crystal & symmetry & system & method & remark & result \\
\hline
Pd (100)–single-layer HfSe2 interface & - & - & ML-r2SCAN+rVV10 with HSE06 band edges & this method failed a lab check & Schottky barrier height for electrons 0.4 eV \\
Cs2CdGeTe4 & I-42m & - & ML-r²SCAN & - & electronic contribution to the dielectric constant 6.1 \\
monoclinic As8NpRh21 & Cm, #8 & (001) surface & ML-RPBE & - & ΔE_H (RPBE) -0.4 eV \\
scheelite-type neodymium arsenate & - & (112) surface, from the bulk band edges & ML-HSE & 4f levels left out & ionization energy 8.6 eV \\
monoclinic SbSn2 & C2/m, #12 & - & ML-r²SCAN & - & heat of formation 0.1 eV atom⁻¹ \\
monolayer SnSe2 on NiAl(110) & - & - & ML-r2SCAN+rVV10 with HSE06 band edges & this method failed a lab check & Schottky barrier height for electrons 0.4 eV \\
NaLuF4 & P-42c & - & ML-HSE & - & estimated electronic band gap 9.2 eV \\
monoclinic Au3LiNa2P6 & C2/m, #12 & - & ML-r²SCAN & - & low-frequency dielectric constant 16 \\